Surrogate-model predictions

At the ML-estimated HSE06 level, an indium–beryllium defect pair (In$_{\mathrm{P}}$–Be$_{\mathrm{In}}$) in indium phosphide (remark: shallow levels aren't counted) shows a (0/+1) defect level below the bottom of the conduction band of 0.8 eV. According to surrogate HSE06, a sulfur–indium defect pair (S$_{\mathrm{C}}$–In$_{\mathrm{Si}}$) in 4H-silicon carbide has an E$_{bind}$ for neutral defects (> 0 is attractive) of 3.25 eV. At the ML-predicted HSE06 level, an iron–zinc defect pair (Fe$_{\mathrm{i}}$–Zn$_{\mathrm{Al}}$) in sapphire (alumina) shows an E$_{bind}$ for Zn$_{\mathrm{Al}}$′ + Fe$_{\mathrm{i}}^{×}$ -> (Zn$_{\mathrm{Al}}$–Fe$_{\mathrm{i}}$)′ (> 0 is attractive) of 0.32 eV. At the estimated HSE06 level, a titanium–strontium defect pair (Ti$_{\mathrm{Ga}}$–Sr$_{\mathrm{Ga}}$) in beta-gallium oxide shows an E$_{bind}$ for neutral defects (> 0 is attractive) of 3.31 eV. At the estimated HSE06 level, a barium–arsenic defect pair (Ba$_{\mathrm{Si}}$–As$_{\mathrm{Si}}$) in alpha-quartz silica (P3$_2$21) (remark: shallow levels aren't counted) shows a (0/+1) defect level above the top of the valence band of 1.8 eV. At the ML-predicted HSE06 level, a gallium–vacancy defect pair (Ga$_{\mathrm{i}}$–Va$_{\mathrm{N}}$) in gallium nitride shows an E$_{bind}$ for Va$_{\mathrm{N}}$′ + Ga$_{\mathrm{i}}^{•}$ + e⁻ -> (Va$_{\mathrm{N}}$–Ga$_{\mathrm{i}}$)′ (> 0 is attractive) of 3.41 eV. At the ML-predicted HSE06 level, As on N's site next to Na on Al's site in wurtzite AlN (P63mc) shows an E$_{bind}$ for As$_{\mathrm{N}}^{×}$ + Na$_{\mathrm{Al}}$′ -> (As$_{\mathrm{N}}$–Na$_{\mathrm{Al}}$)′ (> 0 is attractive) of 1.39 eV. At the ML-predicted HSE06 level, a scandium–gallium defect pair (Sc$_{\mathrm{Si}}$–Ga$_{\mathrm{Si}}$) in β-silicon nitride shows an E$_{bind}$ for E$_F$ = E$_v$ + E$_g$/2 (> 0 is attractive) of -0.71 eV. According to ML-r2SCAN, W migration by the interstitial mechanism in YF3 (Pnma) (orthorhombic, charge +4) has a migration barrier of 2.13 eV. According to surrogate HSE06, Al on Y's site next to Ni on Y's site in cubic Y2O3 (Ia-3) has an E$_{bind}$ for Al$_{\mathrm{Y}}^{×}$ + Ni$_{\mathrm{Y}}$′ -> (Al$_{\mathrm{Y}}$–Ni$_{\mathrm{Y}}$)′ (> 0 is attractive) of 0.37 eV. At the ML-estimated HSE06 level, a tantalum–beryllium defect pair (Ta$_{\mathrm{Sn}}$–Be$_{\mathrm{Sn}}$) in rutile tin dioxide (remark: shallow levels aren't counted) shows a (0/+1) defect level above the top of the valence band of 0.67 eV. According to ML-predicted HSE06, gold hopping between interstitial positions in rhombohedral lithium tantalate (q=-1) has a migration barrier of 1.11 eV. According to estimated HSE06, N on O's site next to interstitial Fe in HfZrO4 (Pc) (an ordered alloy) (remark: shallow levels aren't counted) has a (-3/-1) defect level below the bottom of the conduction band of 0.18 eV. According to ML-HSE06, As on Zn's site next to Sn on Zn's site in zinc-blende ZnSe (F-43m) has an E$_{bind}$ for neutral defects (> 0 is attractive) of 0.48 eV. At the surrogate r2SCAN level, diffusion of the Y$_{\mathrm{Zn}}$-Va$_{\mathrm{Zn}}$ complex in zinc telluride (q=-1) shows a migration barrier of 1.52 eV. According to ML-estimated HSE06, a copper–bismuth defect pair (Cu$_{\mathrm{i}}$–Bi$_{\mathrm{Si}}$) in silicon (remark: shallow levels aren't counted) has a (+1/+2) defect level above the top of the valence band of 0.62 eV. According to surrogate HSE06, a tantalum–carbon defect pair (Ta$_{\mathrm{Hf}}$–C$_{\mathrm{Hf}}$) in monoclinic hafnium oxide (P2$_1$/c) has an E$_{bind}$ for neutral defects (> 0 is attractive) of 0.96 eV. At the surrogate HSE06 level, chromium hopping between interstitial positions in tetragonal zirconia (q=+2) shows a migration barrier of 2.24 eV. According to surrogate HSE06, a molybdenum–aluminum defect pair (Mo$_{\mathrm{Ti}}$–Al$_{\mathrm{Sr}}$) in tetragonal strontium titanate (I4/mcm) has an E$_{bind}$ for Al$_{\mathrm{Sr}}^{•}$ + Mo$_{\mathrm{Ti}}^{•}$ -> (Al$_{\mathrm{Sr}}$–Mo$_{\mathrm{Ti}}$)$^{••}$ (> 0 is attractive) of 0 eV. At the surrogate HSE06 level, a chromium–beryllium defect pair (Cr$_{\mathrm{i}}$–Be$_{\mathrm{C}}$) in carbon (Fd$\bar{3}$m) (remark: shallow levels aren't counted) shows a (0/+1) defect level above the top of the valence band of 1.75 eV. According to ML-predicted HSE06, an oxygen–titanium defect pair (O$_{\mathrm{i}}$–Ti$_{\mathrm{Mo}}$) in 2H-molybdenum disulfide has an E$_{bind}$ for Ti$_{\mathrm{Mo}}$′ + O$_{\mathrm{i}}^{×}$ -> (Ti$_{\mathrm{Mo}}$–O$_{\mathrm{i}}$)′ (> 0 is attractive) of 0.28 eV. At the estimated r2SCAN level, germanium hopping between interstitial positions in bixbyite scandium oxide (q=+4) shows a migration barrier of 1.94 eV. At the ML-predicted HSE06 level, a vacancy–phosphorus defect pair (Va$_{\mathrm{O}}$–P$_{\mathrm{In}}$) in IGZO (P2/m) (atomically ordered alloy) (remark: shallow levels aren't counted) shows a (0/+2) defect level above the top of the valence band of 2.81 eV. At the ML-predicted HSE06 level, a tellurium–carbon defect pair (Te$_{\mathrm{Ge}}$–C$_{\mathrm{Ge}}$) in germanium shows an E$_{bind}$ for C$_{\mathrm{Ge}}^{×}$ + Te$_{\mathrm{Ge}}^{••}$ -> (C$_{\mathrm{Ge}}$–Te$_{\mathrm{Ge}}$)$^{••}$ (> 0 is attractive) of -0.21 eV.